Estimates from a network trained on simulations for possibly hypothetical materials (not simulated directly):

- ML PbI2 contacted by Pb(111): ML-r²SCAN+rVV10 with HSE06 band edges (remark: this method failed a lab check) electron Schottky barrier -0.3 eV
- Ba4Tl4In2Bi2As2Se9 (P-1): ML-DFT-r2SCAN (remark: without LO-TO splitting) highest-frequency Γ mode without LO–TO splitting 222 cm^-1
- rhombohedral CrBr3(0001)/tetragonal MoSi2(101) interface: ML-r²SCAN+rVV10 (remark: this method failed a lab check) interfacial work of separation 0.3 J m⁻²
- RbH2PO4 (P1): ML-DFT-r2SCAN formation energy from the elements -1.9 eV per atom
- a-Ge–As–Te–Se (5 at.% Ge, 24 at.% As, 40 at.% Te and 31 at.% Se): an ML model of a learned potential mass per unit volume 4.9 g/cm³
- amorphous Ti0.8Ta0.2O2.1 deposited on Ge: ML-r²SCAN with hybrid band edges (remark: a learned potential made the glass; this method failed a lab check) electron injection barrier 1.2 eV
- SnRb2O2Se (Cmcm): ML-r²SCAN+rVV10 formation energy from the elements -1.6 eV per atom
- Ga2SiO5 (P63/mmc): ML-DFT-r2SCAN formation energy from the elements -2.3 eV per atom
- IrFeSrO6 (P312), (11-20) surface plane: ML-r²SCAN+rVV10 γ_surf 1.1 J m⁻²
- InVCa2O (P4/mmm): ML-DFT-HSE06 predicted electronic band gap 0.0 eV
- TaTi7 (P-6m2), (11-22) surface plane: ML-DFT-PBEsol vacuum work function 3.8 eV
- Li7TlAg32F40 (P4), (101) surface, from the bulk band edges: ML-DFT-r2SCAN VBM depth below vacuum 5.9 eV
- ZnPd (R-3m), (01-12) surface plane: ML-DFT-r2SCAN vacuum work function 4.6 eV
- CuC2NH2Br (P-1), (10-1) surface plane, from the bulk band edges: ML-DFT-HSE06 VBM depth below vacuum 5.5 eV
- a-TaNbGeHfOx (Ta:Nb:Ge:Hf = 39:30:17:14): ML-r²SCAN+rVV10 (remark: a learned potential made the glass) formation energy per atom -2.9 eV per atom
- Au3Pd3CuAl4Sc (Cmmm): ML-DFT-r2SCAN plasma frequency ω_p 5.5 eV
- NbPt2 contact on InAlAs2(110): ML-r²SCAN with HSE06 band edges (remark: this method failed a lab check) electron Schottky barrier 0.5 eV
- NiZnRb2F12 (R-3): ML-DFT-HSE06 predicted electronic band gap 2.7 eV
- Ti2AlGaNi5Pt5 (P-3), Ti and Pt on each other's sites, charge: 0: ML-DFT-r2SCAN defect formation energy E_form of a closely spaced antisite pair 1.1 eV
- BiY3S6 (Ia-3), (110) surface plane, from the bulk band edges: ML-r²SCAN+rVV10 VBM depth below vacuum 5.8 eV
- Ga2Ba4MgHf (P4/mmm): ML-DFT-r2SCAN bulk elastic modulus 25 GPa
- LiCs2Sb (Cmcm), at a temperature of 300 K: ML-r²SCAN+rVV10 lattice thermal conductivity κ_l in the absence of isotopic disorder 0.7 W/m·K
- a-(Ga0.59In0.41)2O3: ML-r²SCAN+rVV10 (remark: a learned potential made the glass) Young's modulus of elasticity 114 GPa
- HfAl3 contact on InAlP2(001): ML-r²SCAN with HSE06 band edges (remark: this method failed a lab check) electron Schottky barrier 0.9 eV
- WPd2B4 (P4/mmm): ML-DFT-PBEsol predicted electronic band gap 0.0 eV
- V4CaO11 (P1): ML-DFT-HSE06 optical dielectric constant 4.0
- amorphous aluminum gallium oxide (Al0.71Ga0.29O1.5): ML-r²SCAN+rVV10 (remark: a learned potential made the glass) formation energy per atom -2.8 eV per atom
- Ni2Co3Sr4K4O14 (P1): ML-r²SCAN+U predicted electronic band gap 1.1 eV
- Rb4CdGe2W2O7F8 (R-3m): ML-DFT-HSE06 predicted electronic band gap 3.8 eV
- AlMg3 (Pm-3n), (321) surface plane: ML-DFT-r2SCAN vacuum work function 3.7 eV
- a-Zr-La-O-N (cation ratio Zr:La = 71:29, N/(N+O) = 0.05): ML-r²SCAN with HSE06's shift (remark: a learned potential made the glass; this method failed a lab check) predicted band gap energy by the Tauc method 4.3 eV
- two-layer BiAgP2Se6 slab: ML-r²SCAN+rVV10 (remark: this method failed a lab check) work of adhesion 0.26 J m⁻²